Machine-learning estimates, not calculations

beta-Ga₂O₃, Al–F defect pair (Al_Ga–Fᵢ) | ML-estimated HSE06 | pair binding energy (> 0 is attractive) for neutral defects: 0.12 eV
zinc-blende ZnS in F-43m, Al–N defect pair (Al_Zn–N_S) | ML-predicted HSE06 | pair binding energy (> 0 is attractive) for Fermi level in the middle of the gap: 1.01 eV
rhombohedral LiTaO₃, migration of the B interstitial, q=-1 | ML-r2SCAN | migration barrier: 1.34 eV
4H-SiC, complex of Ti on the Si site and vanadium on the Si site | ML-estimated HSE06 (remark: shallow levels aren't counted) | (0/1+) donor level above the valence band: 1.06 eV
monoclinic ZrO₂, C–S defect pair (C_Zr–S_O) | estimated HSE06 (remark: shallow levels aren't counted) | (4+/6+) transition level above the valence band: 0.81 eV
C in Fd-3m, Au on C's site next to Ge on C's site | ML-HSE06 | pair binding energy (> 0 is attractive) for Au_C (q = +1) + Ge_C (q = 0) → (Au_C–Ge_C) (q = +1): 1.47 eV
GeO2 in P42/mnm, Cr migration by the interstitial mechanism, rutile, charge +1 | ML-estimated HSE06 | migration barrier: 0.66 eV
CuAu-type InGaAs₂, Cl–I defect pair (Cl_As–I_As), alloy in an ordered configuration | ML-HSE06 (remark: shallow levels aren't counted) | (2+/4+) transition level above the valence band: 0 eV
hexagonal La₂O₃, P–Y defect pair (P_La–Y_La) | ML-HSE06 (remark: shallow levels aren't counted) | (3-/2-) triple acceptor level below the conduction band: 0.53 eV
HfZrO₄ in Pc, vacancy–Mn defect pair (V_Hf–Mnᵢ), alloy in an ordered configuration | ML-predicted HSE06 (remark: shallow levels aren't counted) | (0/1+) donor level above the valence band: 1.74 eV
α-quartz SiO₂, complex of a Si vacancy and vanadium in an interstitial position | ML-predicted HSE06 | pair binding energy (> 0 is attractive) for Fermi level in the middle of the gap: 5.83 eV
C-type Sc₂O₃, Mg–Mo defect pair (Mg_Sc–Mo_Sc) | ML-estimated HSE06 (remark: shallow levels aren't counted) | (1-/0) acceptor level above the valence band: 4.52 eV